Calculated results with some random noise added

crystal & symmetry & system & functional & remark & result \\
\hline
beta-Ga2O3 & C2/m & carbon at an oxygen site & approximate HSE06 & C_O(+5) may not be converged & position of the +5/+4 level above the VBM 0.72 eV \\
α-quartz SiO2 & - & Hf_Si-Zr_Si pair & approximate HSE06 & - & +1/0 thermodynamic level (from VBM) 0.64 eV \\
HfO2 & Pca21 & nearest-neighbor pair of an oxygen atom at an interstitial site and substitutional silicon on the hafnium sublattice & approximate HSE06 & - & E(+1/0) − E_VBM 1.33 eV \\
3C-SiC & - & N_C-V_Si complex & approximate HSE06 & - & transition level above valence band (0/-1) 1.62 eV \\
diamond & - & Sn at a site normally held by C immediately neighbouring Al at a site normally held by C & approximate HSE06 & - & (0/-1) level measured from the valence band maximum 3.64 eV \\
α-quartz GeO2 & - & Hf on Ge's site next to a vacancy of Ge & approximate HSE06 & Hf_Ge–v_Ge(-2) can rearrange into a lower defect & -1/-2 level, VBM-referenced 4.02 eV \\
zinc-blende GaP & - & zinc replacing a gallium atom paired with zinc replacing a gallium atom & approximate HSE06 & - & -1/-2 ionization level above the VBM 0.01 eV \\
monoclinic ZrO2 & - & Mg on Zr's site next to a vacancy of O & approximate HSE06 & the host may rearrange around Mg_Zr–v_O(+2) & (+2/0) level measured from the valence band maximum 0.97 eV \\
hexagonal GaN & - & vacancy on the N site beside substitutional C on the Ga sublattice & approximate HSE06 & C_Ga–v_N can rearrange into a lower defect; at or just beyond a band edge in HSE06 & transition level above valence band (0/-1) 3.24 eV \\
w-AlN & - & first-neighbour pair formed by S at a site normally held by N and Be occupying one Al site & approximate HSE06 & at or just beyond a band edge in HSE06 & 0/-1 level, VBM-referenced 6.02 eV \\
HfZrO4 & Pc & La on Hf's site next to Sc on Hf's site, an ordered alloy & approximate HSE06 & the host may rearrange around La_Hf–Sc_Hf(+2); the host may rearrange around La_Hf–Sc_Hf(+1) & location of ε(+2/+1) above the valence band edge 0.58 eV \\
A-La2O3 & - & 1NN complex of the Sr_La substitutional defect with N at a site normally held by O & approximate HSE06 & N_O–Sr_La(+6) may not be converged; the host may rearrange around N_O–Sr_La(+4); N_O–Sr_La(+4) may not be converged & position of the +6/+4 level above the VBM 0.74 eV \\
sapphire (Al2O3) & - & Ge on Al's site next to a vacancy of Al & approximate HSE06 & Ge_Al–v_Al(-4) may not be converged; Ge_Al–v_Al can rearrange into a lower defect & energy of the -2/-4 transition above the valence band top 6.24 eV \\
bixbyite Y2O3 & - & hafnium on the yttrium site paired with substitutional hafnium on the yttrium sublattice & approximate HSE06 & at or just beyond a band edge in HSE06 & -1/-2 level relative to the VBM 5.92 eV \\
cubic BN & - & complex of carbon in place of one boron atom and silicon in place of one boron atom & approximate HSE06 & at or just beyond a band edge in HSE06 & ε(0/-1) − E_V 6.33 eV \\
crystalline InGaZnO4, with Ga and Zn ordered in rows & - & nearest-neighbour pair of a single O vacancy and a single Li atom replacing Zn & approximate HSE06 & - & thermodynamic charge transition level (+1/-1) from the valence band 2.33 eV \\